Machine-learning estimates, not calculations

We ran ML-estimated HSE06 on the chromium–nitrogen complex (Cr_i–N_i) in m-zirconia (remark: shallow levels aren't counted) and found that its (2+/1+) charge transition level below the CBM is 3.13 eV.
We ran ML-predicted HSE06 on the arsenic–hafnium complex (As_S–Hf_Mo) in 2H-molybdenum disulfide (P6_3/mmc) (remark: shallow levels aren't counted) and found that its (2-/3-) charge transition level below the CBM is 0.08 eV.
When the lutetium–vacancy complex (Lu_La–V_La) in rhombohedral lanthanum aluminate is calculated with estimated HSE06 (remark: shallow levels aren't counted), the (2+/1+) charge transition level below the CBM is 5.23 eV.
When the lithium–lithium complex (Li_Si–Li_Si) in alpha-quartz silica (P3_221) is calculated with ML-HSE06 (remark: shallow levels aren't counted), the (4-/5-) charge transition level below the CBM is 2.41 eV.
When the sulfur–silicon complex (S_N–Si_N) in wurtzite gallium nitride (P6_3mc) is calculated with ML-predicted HSE06 (remark: shallow levels aren't counted), the (2+/1+) charge transition level below the CBM is 2.35 eV.
When the arsenic–indium complex (As_Ga–In_Ga) in zinc-blende gallium antimonide (F-43m) is calculated with ML-HSE06 (remark: shallow levels aren't counted), the (1+/0) charge transition level below the CBM is 0.38 eV.
When the silicon–tungsten complex (Si_W–W_S) in 2H-tungsten disulfide is calculated with ML-estimated HSE06 (remark: shallow levels aren't counted), the (0/1-) charge transition level below the CBM is 1.24 eV.
We ran ML-estimated HSE06 on the aluminum–sulfur complex (Al_Ga–S_O) in IGZO (InGaZnO4) (P2/m) (modeled as an ordered alloy) (remark: shallow levels aren't counted) and found that its (4+/2+) charge transition level below the CBM is 2.37 eV.
We ran surrogate HSE06 on the germanium–manganese complex (Ge_Al–Mn_i) in θ-alumina (remark: shallow levels aren't counted) and found that its (0/1-) charge transition level below the CBM is 1.29 eV.
When the sulfur–copper complex (S_Si–Cu_i) in c-silicon is calculated with ML-estimated HSE06 (remark: shallow levels aren't counted), the (1+/0) charge transition level below the CBM is 0.31 eV.
We ran estimated HSE06 on a complex of a nitrogen interstitial defect and a vanadium interstitial defect in o-hafnium oxide (Pca2_1) (remark: shallow levels aren't counted) and found that its (2+/1+) charge transition level below the CBM is 3.29 eV.
We ran surrogate HSE06 on the vacancy–nitrogen complex (V_Ge–N_i) in zinc-blende SiGe (F-43m) (modeled as an ordered alloy) (remark: shallow levels aren't counted) and found that its (0/1-) charge transition level below the CBM is 0.65 eV.